{"compound": "In14Ag8Te34Pd9", "space_group": "I-42m", "method": "ML-r2SCAN+rVV10", "electrical resistivity times electron mean free path (ρ·λ) for transport along the best axis [×10⁻¹⁶ Ω m²]": 46.5}